ML-r2SCAN+rVV10 predicts that the (001) surface plane of SiSnSe<sub>3</sub> [Pnma] has a γ<sub>surf</sub> of 0.18 J m-2. ML-DFT (r2SCAN) predicts that a Nb<sub>3</sub>V gate on HfO<sub>2</sub> (remark: a learned potential made the glass; this method failed a lab check) has an effective work function of 3.73 eV. ML-r2SCAN+rVV10 gives InGa<sub>2</sub>P<sub>3</sub> [Imm2] a predicted electronic band gap of 1.64 eV. ML-DFT (r2SCAN) predicts that ZnO(000-1) contacted by TiOs has an interface energy per unit area of -0.64 J m-2. ML-r2SCAN+rVV10 gives the (190) surface plane of Sc<sub>5</sub>Te<sub>2</sub> [Cmcm] a γ<sub>surf</sub> of 1.10 J m-2. ML-r2SCAN+rVV10 gives KHoS2 [R-3m] a shear modulus of elasticity of 33.0 GPa. ML-r2SCAN with HSE06's shift predicts that amorphous Si55Mg35B10 oxide (remark: a learned potential made the glass; this method failed a lab check) has a predicted Tauc-plot optical bandgap of 6.29 eV. ML-r2SCAN and r2SCAN+rVV10 predicts that ordered Cs<sub>1.5</sub>K<sub>1.5</sub>LiMgGa<sub>7</sub>P<sub>7</sub> [P1] has a high-frequency dielectric constant of 8.8. ML-DFT (r2SCAN) predicts that Gd<sub>2</sub>Te<sub>2</sub>O<sub>7</sub> [Fd-3m] has an ε<sub>s</sub> of 49.2. ML-r2SCAN+rVV10 with HSE06 band edges gives monolayer BiOBr on TaC(100) (remark: this method failed a lab check) an E<sub>c</sub> − E<sub>F</sub> at the interface of -0.59 eV. ML-DFT (r2SCAN) gives the (110) surface plane of V<sub>5</sub>B<sub>2</sub>P [I4/mcm] a γ<sub>surf</sub> of 3.29 J m-2. ML-DFT (r2SCAN) gives Sn7TiO16 [P1] an ε<sub>s</sub> of 15.5. ML-DFT (r2SCAN) predicts that Sr<sub>3</sub>BiP [P2<sub>1</sub>/c] has a r2SCAN high-frequency relative permittivity of 8.8. ML-hybrid DFT (HSE06) predicts that Fe<sub>7</sub>Tc(AsO<sub>4</sub>)<sub>8</sub> [Pm] has a predicted electronic band gap of 2.45 eV. ML-DFT (r2SCAN) predicts that the (010) surface plane of BaMg<sub>4</sub>P<sub>2</sub> [Cmmm] has a H adsorption energy (r2SCAN) of -0.09 eV. ML-DFT (r2SCAN) predicts that the (211) surface plane of Cr<sub>3</sub>PdN [Pm-3m] has a γ<sub>surf</sub> of 2.13 J m-2. ML-DD-r2SCANH with spin-orbit coupling predicts that ordered Ga<sub>2</sub>Se<sub>0.75</sub>S<sub>2.25</sub> [P-3m1] has a predicted electronic band gap of 2.24 eV. ML-r2SCAN with HSE06 band edges predicts that InAlP<sub>2</sub>(001) contacted by VPd<sub>2</sub> (remark: this method failed a lab check) has an E<sub>c</sub> − E<sub>F</sub> at the interface of 1.12 eV. ML-r2SCAN on a learned potential's paths gives migration of the Zr vacancy in Zr<sub>2</sub>FeNi<sub>2</sub>Rh [C2] (path: the easiest) a migration barrier of 1.39 eV. ML-r2SCAN+rVV10 with HSE06 band edges predicts that S on Ca's site in SrCa2GeS4 [P31] (remark: further charges may be stable) has an E(0/1+) - E<sub>VBM</sub> of 0.31 eV. ML-DFT (r2SCAN) gives CaHfTi<sub>2</sub>O<sub>7</sub> [P-1] a predicted electronic band gap of 3.40 eV. ML-r2SCAN+rVV10 gives amorphous arsenic-antimony-selenium (35 at.% As, 16 at.% Sb and 49 at.% Se) (remark: a learned potential made the glass) a density (d) of 4.79 g/cm^3. ML-r2SCAN with HSE06 band edges predicts that NiB on InGaP2(110) (remark: this method failed a lab check) has an E<sub>c</sub> − E<sub>F</sub> at the interface of 0.80 eV. ML-DFT (r2SCAN) predicts that Ca<sub>2</sub>BeV<sub>3</sub>Co<sub>2</sub>Ni<sub>8</sub> [Cm] has a Drude plasma frequency of 2.05 eV. ML-r2SCAN+rVV10 predicts that two-layer ScSBr (remark: this method failed a lab check) has a W<sub>sep</sub> of 0.214 J m-2. ML-hybrid DFT (HSE06) predicts that CaPd3Zr4O12 [R-3m] has a predicted electronic band gap of 2.44 eV. ML-HSE06 with spin-orbit coupling where it matters, over all directions gives W4SeS7 [P63mc] a CBM effective mass of 0.62 mₑ. ML-r2SCAN+rVV10 gives amorphous lead-silicon-selenium (57 at.% Pb, 20 at.% Si and 23 at.% Se) (remark: a learned potential made the glass) a density (d) of 7.09 g/cm^3. ML-r2SCAN+rVV10 predicts that BaMo<sub>2</sub>S<sub>3</sub> [P2/c] has an effective hole mass of 1.11 mₑ. ML-RPBE predicts that the (001) surface plane of RuCuAl<sub>2</sub> [P4/mmm] has a Cl adsorption energy (RPBE) of -1.31 eV. ML-r2SCAN and r2SCAN+rVV10 predicts that MgSiAs<sub>2</sub> [Pna2<sub>1</sub>] has an ε<sub>s</sub> of 10.6. an ML model of the study of a defect (r2SCAN, against HSE06's band edges, with one trapped carrier's self-interaction removed) gives an interstitial Li atom (Li<sub>i</sub>) in Lu<sub>2</sub>TiO<sub>5</sub> [Cmcm] (remark: further charges may be stable) a defect formation energy (DFE) with E<sub>F</sub> at the center of the band gap, under defect-favoring growth conditions of -1.15 eV.